Predictions of a model fitted to DFT (not simulated directly)

With ML-r²SCAN+rVV10 and r²SCAN, we obtain for CdPS2O7F9 (P-3) a strongest infrared line of 1035 cm-1.
With ML-DFT-r2SCAN, we obtain for orthorhombic InGeSiAs (Pmn2₁) a cohesive energy of 3.6 eV/atom.